# Estimates from a network trained on simulations for known or invented materials (not first-principles results)

Compound & Method & Remark & Result \\
\hline
AlAs₀.₆₈₇₅P₀.₃₁₂₅/Hg₀.₁₂₅Zn₀.₈₇₅Se heterojunction on a (001) GaAs substrate & ML-HSE06 with spin–orbit coupling & this method failed a lab check & valence-band edge of AlAs₀.₆₈₇₅P₀.₃₁₂₅ above that of Hg₀.₁₂₅Zn₀.₈₇₅Se 0.16 eV \\
In₀.₃₇₅Ga₀.₆₂₅As₀.₅₆₂₅Sb₀.₄₃₇₅/GaSb heterojunction on a (110) GaSb substrate & ML-HSE06 with spin–orbit coupling & this method failed a lab check & valence-band edge of In₀.₃₇₅Ga₀.₆₂₅As₀.₅₆₂₅Sb₀.₄₃₇₅ above that of GaSb -0.23 eV \\
AlAs0.5625Sb0.4375/In0.1875Al0.75Ga0.0625As on InP(001) & ML-HSE06 with spin–orbit coupling & this method failed a lab check & valence-band edge of AlAs₀.₅₆₂₅Sb₀.₄₃₇₅ above that of In₀.₁₈₇₅Al₀.₇₅Ga₀.₀₆₂₅As 0.25 eV \\
In₀.₂₅Ga₀.₇₅As₀.₃₁₂₅Sb₀.₆₈₇₅/In₀.₈₇₅Ga₀.₁₂₅As heterojunction on a (001) InP substrate & ML-HSE06 with spin–orbit coupling & this method failed a lab check & valence-band edge of In₀.₂₅Ga₀.₇₅As₀.₃₁₂₅Sb₀.₆₈₇₅ above that of In₀.₈₇₅Ga₀.₁₂₅As 0.57 eV \\
In0.25Ga0.75As0.875Sb0.125/In0.5625Ga0.4375P0.375Sb0.625 on InAs0.4375P0.5625(110) & ML-HSE06 with spin–orbit coupling & this method failed a lab check & valence-band edge of In₀.₂₅Ga₀.₇₅As₀.₈₇₅Sb₀.₁₂₅ above that of In₀.₅₆₂₅Ga₀.₄₃₇₅P₀.₃₇₅Sb₀.₆₂₅ -0.26 eV \\
Si₀.₇₁₈₇₅Ge₀.₂₈₁₂₅/Ge heterojunction on a (001) Sn substrate & ML-HSE06 with spin–orbit coupling & this method failed a lab check & valence-band edge of Si₀.₇₁₈₇₅Ge₀.₂₈₁₂₅ above that of Ge -0.31 eV \\
In₀.₁₂₅Al₀.₈₇₅N/Al₀.₈₇₅Ga₀.₁₂₅N heterojunction on a (0001) AlN substrate & ML-HSE06 with spin–orbit coupling & this method failed a lab check & valence-band edge of In₀.₁₂₅Al₀.₈₇₅N above that of Al₀.₈₇₅Ga₀.₁₂₅N 0.31 eV \\
Sn/Si0.34375Ge0.65625 on InP0.9375Sb0.0625(001) & ML-HSE06 with spin–orbit coupling & this method failed a lab check & valence-band edge of Sn above that of Si₀.₃₄₃₇₅Ge₀.₆₅₆₂₅ -0.02 eV \\
In₀.₃₁₂₅Al₀.₆₈₇₅As₀.₂₅P₀.₇₅/Si₀.₉₃₇₅Ge₀.₀₆₂₅ heterojunction on a (110) GaAs substrate & ML-HSE06 with spin–orbit coupling & this method failed a lab check & valence-band edge of In₀.₃₁₂₅Al₀.₆₈₇₅As₀.₂₅P₀.₇₅ above that of Si₀.₉₃₇₅Ge₀.₀₆₂₅ -0.60 eV \\
Al0.75Ga0.25As/Zn0.875Mg0.125Se on Ge(110) & ML-HSE06 with spin–orbit coupling & this method failed a lab check & valence-band edge of Al₀.₇₅Ga₀.₂₅As above that of Zn₀.₈₇₅Mg₀.₁₂₅Se 0.76 eV \\
Hg₀.₀₆₂₅Cd₀.₃₇₅Mg₀.₅₆₂₅S/MgS₀.₈₁₂₅Se₀.₁₂₅Te₀.₀₆₂₅ heterojunction on a (001) Cd₀.₄₃₇₅Mg₀.₅₆₂₅S substrate & ML-HSE06 with spin–orbit coupling & this method failed a lab check & valence-band edge of Hg₀.₀₆₂₅Cd₀.₃₇₅Mg₀.₅₆₂₅S above that of MgS₀.₈₁₂₅Se₀.₁₂₅Te₀.₀₆₂₅ -0.29 eV \\
Al₀.₅₆₂₅Ga₀.₄₃₇₅N/In₀.₂₅Al₀.₇₅N heterojunction on a (0001) Al₀.₁₂₅Ga₀.₈₇₅N substrate & ML-HSE06 with spin–orbit coupling & this method failed a lab check & valence-band edge of Al₀.₅₆₂₅Ga₀.₄₃₇₅N above that of In₀.₂₅Al₀.₇₅N -0.19 eV \\
CdS0.3125Se0.5625Te0.125/Zn0.375Cd0.0625Mg0.5625Se0.8125Te0.1875 on ZnTe(110) & ML-HSE06 with spin–orbit coupling & this method failed a lab check & valence-band edge of CdS₀.₃₁₂₅Se₀.₅₆₂₅Te₀.₁₂₅ above that of Zn₀.₃₇₅Cd₀.₀₆₂₅Mg₀.₅₆₂₅Se₀.₈₁₂₅Te₀.₁₈₇₅ 0.15 eV \\
In₀.₀₆₂₅Al₀.₈₇₅Ga₀.₀₆₂₅N/In₀.₁₂₅Al₀.₃₇₅Ga₀.₅N heterojunction on a (0001) GaN substrate & ML-HSE06 with spin–orbit coupling & this method failed a lab check & valence-band edge of In₀.₀₆₂₅Al₀.₈₇₅Ga₀.₀₆₂₅N above that of In₀.₁₂₅Al₀.₃₇₅Ga₀.₅N -0.41 eV \\
Al₀.₇₅Ga₀.₂₅P/GaAs₀.₁₂₅Sb₀.₈₇₅ heterojunction on a (001) GaP substrate & ML-HSE06 with spin–orbit coupling & this method failed a lab check & valence-band edge of Al₀.₇₅Ga₀.₂₅P above that of GaAs₀.₁₂₅Sb₀.₈₇₅ -2.10 eV \\
Al₀.₀₆₂₅Ga₀.₉₃₇₅As₀.₉₃₇₅Sb₀.₀₆₂₅/In₀.₀₆₂₅Al₀.₃₁₂₅Ga₀.₆₂₅As heterojunction on a (001) GaAs substrate & ML-HSE06 with spin–orbit coupling & this method failed a lab check & valence-band edge of Al₀.₀₆₂₅Ga₀.₉₃₇₅As₀.₉₃₇₅Sb₀.₀₆₂₅ above that of In₀.₀₆₂₅Al₀.₃₁₂₅Ga₀.₆₂₅As 0.23 eV \\
In₀.₀₆₂₅Ga₀.₉₃₇₅P₀.₅₆₂₅Sb₀.₄₃₇₅/Si₀.₇₈₁₂₅Ge₀.₂₁₈₇₅ heterojunction on a (001) Si₀.₇₅Ge₀.₂₅ substrate & ML-HSE06 with spin–orbit coupling & this method failed a lab check & valence-band edge of In₀.₀₆₂₅Ga₀.₉₃₇₅P₀.₅₆₂₅Sb₀.₄₃₇₅ above that of Si₀.₇₈₁₂₅Ge₀.₂₁₈₇₅ 0.63 eV \\
CdSe/Zn0.1875Mg0.8125Se on InP(001) & ML-HSE06 with spin–orbit coupling & this method failed a lab check & valence-band edge of CdSe above that of Zn₀.₁₈₇₅Mg₀.₈₁₂₅Se 0.75 eV \\
InP/Zn0.1875Cd0.5Mg0.3125S0.4375Se0.5625 on InP(001) & ML-HSE06 with spin–orbit coupling & this method failed a lab check & valence-band edge of InP above that of Zn₀.₁₈₇₅Cd₀.₅Mg₀.₃₁₂₅S₀.₄₃₇₅Se₀.₅₆₂₅ 0.81 eV \\
AlP₀.₇₅Sb₀.₂₅/Al₀.₀₆₂₅Ga₀.₉₃₇₅P₀.₉₃₇₅Sb₀.₀₆₂₅ heterojunction on a (001) GaAs substrate & ML-HSE06 with spin–orbit coupling & this method failed a lab check & valence-band edge of AlP₀.₇₅Sb₀.₂₅ above that of Al₀.₀₆₂₅Ga₀.₉₃₇₅P₀.₉₃₇₅Sb₀.₀₆₂₅ -0.15 eV \\
GaAs/Al₀.₈₁₂₅Ga₀.₁₈₇₅As₀.₈₇₅Sb₀.₁₂₅ heterojunction on a (001) InP substrate & ML-HSE06 with spin–orbit coupling & this method failed a lab check & valence-band edge of GaAs above that of Al₀.₈₁₂₅Ga₀.₁₈₇₅As₀.₈₇₅Sb₀.₁₂₅ 0.35 eV \\
ZnS₀.₂₅Se₀.₆₂₅Te₀.₁₂₅/Si₀.₉₃₇₅Ge₀.₀₆₂₅ heterojunction on a (001) Ge substrate & ML-HSE06 with spin–orbit coupling & this method failed a lab check & valence-band edge of ZnS₀.₂₅Se₀.₆₂₅Te₀.₁₂₅ above that of Si₀.₉₃₇₅Ge₀.₀₆₂₅ -0.68 eV \\
AlP₀.₈₁₂₅Sb₀.₁₈₇₅/In₀.₀₆₂₅Ga₀.₉₃₇₅As heterojunction on a (001) GaAs substrate & ML-HSE06 with spin–orbit coupling & this method failed a lab check & valence-band edge of AlP₀.₈₁₂₅Sb₀.₁₈₇₅ above that of In₀.₀₆₂₅Ga₀.₉₃₇₅As -0.47 eV \\
Al₀.₅Ga₀.₅As/AlAs₀.₅₆₂₅P₀.₄₃₇₅ heterojunction on a (001) GaAs substrate & ML-HSE06 with spin–orbit coupling & this method failed a lab check & valence-band edge of Al₀.₅Ga₀.₅As above that of AlAs₀.₅₆₂₅P₀.₄₃₇₅ 0.45 eV \\